Neural-network predictions:

We ran ML-r²SCAN on GaAg₂BS₄ (space group No. 82) and found that its Frohlich constant for electrons is 0.40.